# ML estimates for materials that may not exist (not first-principles results)

When Pt2Sn3 intermetallic (P6_3/mmc) is calculated with ML-r2SCAN meta-GGA, the modulus of rigidity is 35.5 GPa.